amorphous 85.1SiO2–5.7Li2O–5.2B2O3–4P2O5 (mol%); ML-r2SCAN+rVV10 (remark: a learned potential made the glass); formation energy per atom: -2.85 eV/atom
amorphous 84ZnO–16MgO (mol%); ML-r2SCAN+rVV10 (remark: a learned potential made the glass); formation energy per atom: -1.72 eV/atom